Surrogate-model predictions

Q: What does estimated hybrid DFT (HSE06) give for an O–Sr defect pair (O(i)–Sr(Zr)) in monoclinic ZrO2 (No. 14)?
A: The pairing energy (Sr(Zr)^{2-} + O(i)^{2-} → (Sr(Zr)-O(i))^{4-}, isolated defects minus complex) is -0.13 eV.

Q: What does estimated hybrid DFT (HSE06) give for a N–N defect pair (N(i)–N(O)) in α-quartz SiO2 (No. 154)?
A: The pairing energy (N(O)^{+} + N(i)^{+} → (N(O)-N(i))^{2+}, isolated defects minus complex) is 2.17 eV.

Q: What does ML-hybrid DFT (HSE06) give for a Li–I defect pair (Li(Ga)–I(O)) in monoclinic Ga2O3?
A: The pairing energy (Fermi level at the host's own trapped hole's level, isolated defects minus complex) is 4.25 eV.

Task: estimate the ML-estimated hybrid DFT (HSE06) result for Al on Si's site next to Mg on Ge's site in zinc-blende SiGe (F-43m) (an ordered alloy).
Answer: pairing energy (neutral defects, isolated defects minus complex) 0.63 eV

Task: estimate the estimated hybrid DFT (HSE06) result for Cl on O's site next to Lu on Al's site in α-Al2O3 (R-3c).
Answer: pairing energy (Cl(O)^{+} + Lu(Al)^{+} → (Cl(O)-Lu(Al))^{2+}, isolated defects minus complex) 0.22 eV

Task: estimate the estimated hybrid DFT (HSE06) result for a Na–Li defect pair (Na(i)–Li(i)) in diamond (C).
Answer: pairing energy (Li(i)^{0} + Na(i)^{+} → (Li(i)-Na(i))^{+}, isolated defects minus complex) 1.04 eV

Q: What does ML-predicted hybrid DFT (HSE06) give for Ba on Hf's site next to Te on O's site in HfO2 (Pca21)?
A: The pairing energy (neutral defects, isolated defects minus complex) is 2.81 eV.

Q: What does surrogate hybrid DFT (HSE06) give for C on Ge's site next to P on Ge's site in alpha-quartz GeO2 (P3121)?
A: The pairing energy (neutral defects, isolated defects minus complex) is 0.55 eV.

Task: estimate the estimated hybrid DFT (HSE06) result for a Cr–F defect pair (Cr(i)–F(O)) in ZnO.
Answer: pairing energy (F(O)^{+} + Cr(i)^{2+} → (F(O)-Cr(i))^{3+}, isolated defects minus complex) -1.08 eV

Task: estimate the ML-estimated hybrid DFT (HSE06) result for a C–Ca defect pair (C(i)–Ca(Hf)) in ordered Hf0.5Zr0.5O2 (No. 7) (ordered alloy).
Answer: pairing energy (E_F = E_v + E_g/2, isolated defects minus complex) 2.07 eV

Q: What does estimated hybrid DFT (HSE06) give for a F–C defect pair (F(O)–C(O)) in bixbyite Y2O3?
A: The pairing energy (n-type limit, E_F = E_c, isolated defects minus complex) is -0.08 eV.

Task: estimate the estimated hybrid DFT (HSE06) result for a Ni–Nb defect pair (Ni(i)–Nb(W)) in 2H-WS2.
Answer: pairing energy (E_F = E_v + E_g/2, isolated defects minus complex) 0.5 eV